Estimates for ideal, clean interfaces

Calculations on AuBr(001) [P4₂/ncm]/Ag₂O(100) [Pn3̄m] with ML-r2SCAN+rVV10 yield a W_sep of 0.6 J/m².

Calculations on NbIr(101) [P4/mmm]/Ti₅Si₄(001) [P4₁2₁2] with ML-r2SCAN+rVV10 yield a W_sep of 4.2 J/m².

Calculations on Ti₄O₅(100) [I4/m]/Zr₃AlN(001) [Cmcm] with ML-r2SCAN+rVV10 yield a W_sep of 2.4 J/m².

Calculations on Pd₂₀Te₇(011̄2) [R3̄]/Fe(110) [Im3̄m] with ML-r2SCAN+rVV10 yield a W_sep of 3 J/m².

Calculations on I4/mmm Ca4As2O(001) on Fm-3m Tl2PtCl6(100) with ML-r2SCAN+rVV10 yield a W_sep of 0.5 J/m².

With ML-r2SCAN+rVV10, we obtain for Pt(001) on C(001) (diamond structure) (remark: this method failed its lab check) a W_sep of 3.6 J/m².

With ML-r2SCAN+rVV10, we obtain for K(110) [Im3̄m]/VH₂(111) [Fm3̄m] a W_sep of 0.7 J/m².

With ML-r2SCAN+rVV10, we obtain for Ta(110) [Im3̄m]/Ta₅B₆(010) [Cmmm] a W_sep of 6.3 J/m².